Machine-learning estimates, not calculations

WSi2 (001)/WN (0001) / surrogate r²SCAN+rVV10 / ideal work of separation: 4.86 J/m^2
Cu2CdSiS4 (010)/Cu2MgSiS4 (010) / surrogate r²SCAN+rVV10 / ideal work of separation: 0.7 J/m^2
P42/mnm CoGa3(001) on Pnma TiB(001) / surrogate r²SCAN+rVV10 / ideal work of separation: 4.07 J/m^2
Mo5Si3 (100)/HfTe2 (0001) / surrogate r²SCAN+rVV10 / ideal work of separation: 1.06 J/m^2
HfMo2 (111)/NiSb (0001) / surrogate r²SCAN+rVV10 / ideal work of separation: 4.26 J/m^2
P6/mmm NbB2(0001) on Fm-3m RbI(100) / surrogate r²SCAN+rVV10 (remark: this method failed a lab check: work of separation) / ideal work of separation: 0.47 J/m^2
Pd2B (010)/ZnSe (110) / surrogate r²SCAN+rVV10 (remark: this method failed a lab check: work of separation) / ideal work of separation: 1.02 J/m^2
cubic TaN (100)/NiSb (10-11) / surrogate r²SCAN+rVV10 / ideal work of separation: 2.4 J/m^2
Rb2Se (110)/CoCr2O4 (110) / surrogate r²SCAN+rVV10 / ideal work of separation: 1.24 J/m^2
TaSe3 (001)/TiW (100) [bcc (100)] / surrogate r²SCAN+rVV10 / ideal work of separation: 2.73 J/m^2
SrSn (001)/Pb (100) / surrogate r²SCAN+rVV10 / ideal work of separation: 0.86 J/m^2
P42/nmc ZrO2(001) on Pnma CaSnO3(010) / surrogate r²SCAN+rVV10 / ideal work of separation: 1.84 J/m^2
CoAl(110) on Ti2N(101) (anti-rutile structure) / surrogate r²SCAN+rVV10 (remark: this method has passed no lab check, and failed one on pairs that react) / ideal work of separation: 3.11 J/m^2
NbGe2 (10-10)/Ni3Sn4 (100) / surrogate r²SCAN+rVV10 / ideal work of separation: 2.93 J/m^2
Mo3B2 (100)/Ta (100) / surrogate r²SCAN+rVV10 / ideal work of separation: 5.12 J/m^2
FePt (100)/hexagonal MoTe2 (0001) / surrogate r²SCAN+rVV10 (remark: this method failed a lab check: work of separation) / ideal work of separation: 1.27 J/m^2
Im-3m Ta(100) on Fm-3m Co2FeAl(111) / surrogate r²SCAN+rVV10 / ideal work of separation: 5.47 J/m^2
FeB (001)/As2Te3 (100) / surrogate r²SCAN+rVV10 (remark: this method failed a lab check: work of separation) / ideal work of separation: 1.01 J/m^2
Ta3AlC2 (0001)/PtCoO2 (01-12) / surrogate r²SCAN+rVV10 / ideal work of separation: 4.17 J/m^2
Fm-3m LaH2(111) on P63/mmc Mo2GaC(0001) / surrogate r²SCAN+rVV10 / ideal work of separation: 2.61 J/m^2
Pm-3m LaCd(100) on R-3 Pd20Te7(01-12) / surrogate r²SCAN+rVV10 / ideal work of separation: 3.25 J/m^2
Co(0001) on SrF2(110) (fluorite structure) / surrogate r²SCAN+rVV10 (remark: this method failed a lab check: a work of adhesion's change between two substrates) / ideal work of separation: 0.45 J/m^2
Li2O (111)/Ca3AsN (110) / surrogate r²SCAN+rVV10 / ideal work of separation: 0.72 J/m^2
P42/ncm AuBr(001) on P42/mnm SnO2(101) / surrogate r²SCAN+rVV10 / ideal work of separation: 0.31 J/m^2
Cmcm Zr3AlN(001) on R-3m CuAlO2(01-12) / surrogate r²SCAN+rVV10 (remark: this method failed a lab check: work of separation) / ideal work of separation: 2.19 J/m^2
Ba2Nb5O9 (001)/NbRu (111) / surrogate r²SCAN+rVV10 / ideal work of separation: 2.77 J/m^2
Al (100)/CoSi2 (111) / surrogate r²SCAN+rVV10 / ideal work of separation: 2.32 J/m^2
TiW (100) [bcc (100)]/tetragonal BaTiO3 (100) / surrogate r²SCAN+rVV10 (remark: this method failed a lab check: work of separation) / ideal work of separation: 2.92 J/m^2
Na3OCl (110)/NaF (100) / surrogate r²SCAN+rVV10 / ideal work of separation: 0.37 J/m^2
YNi2 (111)/YbHg (100) / surrogate r²SCAN+rVV10 / ideal work of separation: 2.55 J/m^2
Co2FeAl (111)/ZrOS (100) / surrogate r²SCAN+rVV10 (remark: this method failed a lab check: work of separation) / ideal work of separation: 2.34 J/m^2
CoGa (110)/Cr2AlC (10-10) / surrogate r²SCAN+rVV10 / ideal work of separation: 2.47 J/m^2